# Values estimated by a neural network for materials that may not exist

When NiSb on amorphous Al2O3 is calculated with ML-DFT-r2SCAN (remark: a learned potential made the glass), the unrelaxed work of separation is 0.13 J/m².